Machine-learning estimates, not calculations

| Compound | Symmetry | System | Functional | Result |
|---|---|---|---|---|
| HfZrO4 | Pc | Ca occupying one Hf site immediately neighbouring Ge on the Hf sublattice, an ordered alloy | estimated HSE06 | reaction energy gain for Ca_Hf(-2) + Ge_Hf(0) → Ca_Hf–Ge_Hf(-2) 0.31 eV |
| zincite (ZnO) | - | 1NN complex of the Sr_Zn substitutional defect with Te substituting for O | ML-predicted HSE06 | fixed-charge binding energy (q = 0) -0.03 eV |
| theta-Al2O3 | - | Cl on the O sublattice as a nearest neighbour of B substituting for Al | ML-HSE06 | complex binding energy, B_Al(0) + Cl_O(+1) → B_Al–Cl_O(+1) 1.08 eV |
| zinc-blende BAs | - | complex of Be in place of one B atom and Ge at a B site | surrogate HSE06 | binding energy evaluated at mid-gap 0.44 eV |
| bixbyite In2O3 | - | one Sr atom in place of a host In atom with S occupying one O site as its nearest neighbour | ML-predicted HSE06 | binding energy (attraction positive) for S_O(+4) + Sr_In(-1) → S_O–Sr_In(+3) 2.14 eV |
| zinc-blende ZnS | - | sulfur vacancy next to a lithium atom at an interstitial site | ML-HSE06 | fixed-charge binding energy (q = +1) 0.69 eV |
| diamond cubic Si | - | Li_i defect next to the Se_Si substitutional defect | estimated HSE06 | equilibrium binding energy at the valence band's top -0.77 eV |
| 3C-SiC | - | Ca_C-Cl_i pair | ML-estimated HSE06 | energy gain upon Ca_C(0) + Cl_i(+1) → Ca_C–Cl_i(+1) 1.62 eV |
| InGaZnO4 | P2/m | nearest-neighbour pair of Sn substituting for Ga and Li at a site normally held by Ga, an ordered alloy | ML-HSE06 | binding energy, neutral complex from neutral partners 2.81 eV |
| tetragonal GeO2 | - | first-neighbour pair formed by the Ga_Ge substitutional defect and Ga at a site normally held by Ge | surrogate HSE06 | neutral complex dissociation energy 0.65 eV |
| wurtzite GaN | P63mc | Mn on Ga's site next to Y on Ga's site | ML-estimated HSE06 | pair binding energy (Mn_Ga(-1) + Y_Ga(0) → Mn_Ga–Y_Ga(-1)) 0.08 eV |
| monoclinic HfO2 | - | Lu on Hf's site next to Ni on Hf's site | ML-HSE06 | binding energy, neutral complex from neutral partners 0.78 eV |
| zircon, ZrSiO4 | - | one Be atom in place of a host Zr atom as a nearest neighbour of a single B atom replacing Zr | ML-estimated HSE06 | binding energy (positive if they attract) (B_Zr(0) + Be_Zr(+1) → B_Zr–Be_Zr(+1)) 1.33 eV |
| cuprite Cu2O | - | Be at a site normally held by Cu immediately neighbouring the Li_Cu substitutional defect | estimated HSE06 | binding energy at E_F = mid-gap 0.23 eV |
| cubic GaSb | - | nearest-neighbor pair of Zn replacing a Ga atom and a Nb_Ga substitution | surrogate HSE06 | binding energy (attraction positive) for Nb_Ga(0) + Zn_Ga(-1) → Nb_Ga–Zn_Ga(-1) 0 eV |
| monoclinic ZrO2 | - | complex of Ga replacing a Zr atom and an extra, interstitial Co atom | surrogate HSE06 | binding energy (positive if they attract) (Ga_Zr(-1) + Co_i(+2) → Ga_Zr–Co_i(+1)) 1.1 eV |
| In0.5Ga0.5As, with In and Ga in alternate (001) planes (the real alloy is mostly random) | - | extra, interstitial hydrogen atom paired with an extra, interstitial nitrogen atom | estimated HSE06 | neutral-state association energy 1.69 eV |
| low quartz (SiO2) | - | substitutional Se on the O site and the Si monovacancy on neighbouring sites | ML-predicted HSE06 | binding energy (positive if they attract) (Se_O(0) + v_Si(-1) → Se_O–v_Si(-1)) 5.95 eV |
| wurtzite AlN | - | S_N-Te_N complex | estimated HSE06 | pair binding energy at total charge 0 0.51 eV |
| zinc-blende SiGe | - | nearest-neighbour pair of F at an interstitial site and one I atom in place of a host Ge atom, an ordered alloy | ML-estimated HSE06 | reaction energy gain for I_Ge(+3) + F_i(-1) → I_Ge–F_i(+2) 1.36 eV |
| HfSiO4 | I41/amd | complex of niobium replacing a hafnium atom and the hafnium vacancy | ML-predicted HSE06 | neutral-state association energy 2.49 eV |
| anatase TiO2 | - | N on O's site next to W on Ti's site | surrogate HSE06 | binding energy (positive if they attract) (Fermi level at the conduction band's bottom) 0.29 eV |
| wurtzite BeO | - | Si_Be substitutional defect as a nearest neighbour of the Sc-on-Be substitution | ML-predicted HSE06 | pair binding energy (Sc_Be(+1) + Si_Be(0) → Sc_Be–Si_Be(+1)) 0.83 eV |
| cubic GaAs | - | one Co atom in an interstitial position paired with Ag substituting for Ga at nearest-neighbour distance | ML-predicted HSE06 | binding energy (Fermi level at mid-gap) 0.83 eV |